Surrogate-model predictions

Q: What does ML-estimated r²SCAN+rVV10 give for rhombohedral Bi (01-12) on cubic Rh (111)?
A: The interface separation energy is 2.58 J/m^2.